formula & symmetry & system & method & remark & result \\
\hline
K2EuNb5O15 & P21 & interstitial O & ML-r²SCAN with HSE06 band edges & further charges may be stable & (+/0) level relative to the valence band maximum 1.32 eV \\
Ge7 Hf1 O16 & #1 & temperature: 300 & ML-DFT (r2SCAN) & - & average lattice thermal conductivity κ$_L$ at 300 K without isotope scattering (Boltzmann transport equation, r2SCAN) 3.3 W/m-K \\
Ca1 O6 Rh1 Te1 & #149 & - & ML-DFT (r2SCAN) & - & average electron effective mass 9.4 m_e \\
amorphous SiO$_2$/HfO$_2$ with a mixed-oxide dipole layer (75% Zr, 25% Al) & - & - & ML-DFT (r2SCAN) & a learned potential made the glass; this method failed a lab check; the HfO2 is largely crystalline & ΔV$_T$ -0.028 V \\
Al2 Na4 Nb4 O25 Ti5 & #2 & - & ML-DFT (r2SCAN) & - & static dielectric constant ε$_0$ 38.8 \\
Ba4AuZn & P4/mmm & - & ML-r²SCAN+rVV10 & - & B$_0$ 17.2 GPa \\
V2CoB3 & Cmcm & - & ML-DFT (r2SCAN) & - & formation energy -0.70 eV/atom \\
Mn1 Nb3 O6 & #12 & (11$\bar{1}$) facet & an ML model of the study of adsorption in HSE06 (starting from r²SCAN's structures) & - & HSE06 adsorption energy of H -0.35 eV \\
Al1 Cl6 I1 & #4 & O$_{Cl}$ & ML-r²SCAN+rVV10 with HSE06 band edges & further charges may be stable & (0/−) level relative to the valence band maximum 1.79 eV \\
strontium iron niobate & #14 & Sr vacancy migration, ion charge: 2, path: the easiest & ML-HSE06 on a learned potential's paths & - & barrier height for migration 3.29 eV \\
RuAl(110)/SnO monolayer & - & - & ML-r²SCAN+rVV10 with HSE06 band edges & this method failed a lab check & Schottky barrier to the conduction band 1.87 eV \\
AlAs/GaAs$_{0.0625}$P$_{0.9375}$ on a (001) GaAs substrate & - & - & ML-HSE06+SOC & this method failed a lab check & conduction band offset E$_c$(GaAs$_{0.0625}$P$_{0.9375}$) − E$_c$(AlAs) -0.05 eV \\